Neural-network predictions for real and hypothetical materials (not simulated directly):

Task: estimate the ML-r2SCAN result for RhCu5Zn4 (I-43d).
Answer: Fermi-surface rms average of v_F 7.1 ×10⁵ m/s

Task: estimate the ML-r2SCAN result for BaOsB2 (Pnma, No. 62).
Answer: Fermi-surface rms average of v_F 2.8 ×10⁵ m/s

Task: estimate the ML-r2SCAN result for La6Y9V3Cu14 (C2/m, No. 12).
Answer: Fermi-surface rms average of v_F 2.0 ×10⁵ m/s

Q: What does ML-r2SCAN give for TiAlGe (Cmcm, No. 63)?
A: The Fermi-surface rms average of v_F is 4.7 ×10⁵ m/s.